Estimated by a model fitted to DFT

| crystal | space group | system | method | remark | result |
|---|---|---|---|---|---|
| orthorhombic YF3 | Pnma, #62 | Pd_i migration, orthorhombic, neutral charge state | ML-r²SCAN | - | migration barrier 0.81 eV |
| AlN | - | Li-Ni pair (Li_i–Ni_i) | ML-estimated HSE | - | binding energy of the complex (> 0 is attractive) for Li_i• + Ni_i•• -> (Li_i-Ni_i)••• -0.98 eV |
| monoclinic HfO2 | P21/c | La on Hf's site next to interstitial O | ML-HSE | shallow levels aren't counted | E(1+/0) - E_VBM 1.22 eV |
| diamond cubic Si | Fd-3m | interstitial Cr next to interstitial Cu | ML-estimated HSE | - | binding energy of the complex (> 0 is attractive) for neutral pair from neutral constituents 0.66 eV |
| cubic Y2O3 | - | Ge-Mg pair (Ge_Y–Mg_Y) | ML-estimated HSE | - | binding energy of the complex (> 0 is attractive) for Ge_Y′′ + Mg_Y′ -> (Ge_Y-Mg_Y)′′′ -0.24 eV |
| zinc-blende GaAs | F-43m | F on As's site next to Ga on As's site | ML-estimated HSE | - | binding energy of the complex (> 0 is attractive) for E_F at midgap 1.37 eV |
| orthorhombic Si2N2O | Cmc21, #36 | Sn_i migration, orthorhombic, 2+ charge state | ML-predicted r²SCAN | - | migration barrier 0.96 eV |
| 3C-SiC | - | Lu-W pair (Lu_C–W_C) | ML-estimated HSE | shallow levels aren't counted | E(2+/1+) - E_VBM 1.06 eV |
| monoclinic ordered Hf0.5Zr0.5O2 | Pc, #7 | Ge-La pair (Ge_Hf–La_Hf), chemically ordered alloy | ML-predicted HSE | - | binding energy of the complex (> 0 is attractive) for neutral pair from neutral constituents 0.67 eV |
| cubic diamond (C) | - | O-K pair (O_C–K_i) | ML-HSE | shallow levels aren't counted | E(1+/0) - E_VBM 2.34 eV |
| monoclinic ZnGaInO4 | P2/m, #10 | Ge-O pair (Ge_Ga–O_i), chemically ordered alloy | surrogate HSE | - | binding energy of the complex (> 0 is attractive) for neutral pair from neutral constituents 0.15 eV |
| zinc-blende InP | F-43m | Sc on In's site next to Zn on In's site | ML-predicted HSE | - | binding energy of the complex (> 0 is attractive) for Sc_In× + Zn_In′ -> (Sc_In-Zn_In)′ -0.01 eV |
| wurtzite ZnO | P63mc | Hf on Zn's site next to Y on Zn's site | ML-predicted HSE | shallow levels aren't counted | E(3+/2+) - E_VBM 2.24 eV |
| wurtzite BeO | - | vacancy-Na pair (V_O–Na_i) | surrogate HSE | - | binding energy of the complex (> 0 is attractive) for V_O′′ + Na_i′ -> (V_O-Na_i)′′′ 4.19 eV |
| Ge | - | Be-S pair (Be_Ge–S_Ge) | surrogate HSE | - | binding energy of the complex (> 0 is attractive) for Be_Ge′′ + S_Ge•• -> (Be_Ge-S_Ge)× 1.41 eV |
| BN | F-43m | C on B's site next to Mg on B's site | ML-predicted HSE | - | binding energy of the complex (> 0 is attractive) for neutral pair from neutral constituents 5.8 eV |
| GaN | - | O-C pair (O_N–C_i) | ML-HSE | - | binding energy of the complex (> 0 is attractive) for O_N• + C_i•• -> (O_N-C_i)••• -1.36 eV |
| ZnSe | - | Al-Ti pair (Al_Zn–Ti_Zn) | ML-HSE | - | binding energy of the complex (> 0 is attractive) for E_F at the CBM 0.13 eV |
| monoclinic Ga2O3 | - | La-Zn pair (La_Ga–Zn_Ga) | estimated HSE | shallow levels aren't counted | E(1+/0) - E_VBM 0.69 eV |
| bixbyite In2O3 | Ia-3 | Ta on In's site next to Ti on In's site | ML-predicted HSE | - | binding energy of the complex (> 0 is attractive) for neutral pair from neutral constituents -0.51 eV |
| β-Si3N4 | P63/m | As on Si's site next to Li on Si's site | estimated HSE | shallow levels aren't counted | E_CBM - E(0/1-) 4.3 eV |
| 2H-MoS2 | P63/mmc | As on S's site next to C on S's site | ML-predicted HSE | - | binding energy of the complex (> 0 is attractive) for As_S× + C_S× -> (As_S-C_S)× 0.88 eV |
| cubic BAs | F-43m, #216 | Br_i migration, zinc-blende, 1- charge state | ML-estimated r²SCAN | - | migration barrier 1.48 eV |
| monoclinic ZrO2 | - | In-Li pair (In_Zr–Li_Zr) | ML-estimated HSE | shallow levels aren't counted | E_CBM - E(0/1-) 4.17 eV |